Estimates for ideal, clean interfaces

| Formula | Theory | Remark | Work of interfacial separation [J/m²] |
|---|---|---|---|
| anti-ThCr2Si2-type La2BiO2(103)/L10 MnPt(101) | surrogate r2SCAN+rVV10 | - | 1.59 |
| Im-3m Na(110) on Fm-3m CaS(100) | surrogate r2SCAN+rVV10 | this method failed a lab check: work of separation | 0.28 |